* CdC<sub>2</sub>O<sub>2</sub>S<sub>2</sub>H<sub>6</sub>I<sub>2</sub> in P-1: ML-r²SCAN+rVV10 shifted to the HSE06 gap optical constant n at 589 nm 2.00
* Rh<sub>2</sub>WAu in P4/mmm: ML-r2SCAN mass density 16.2 g/cm³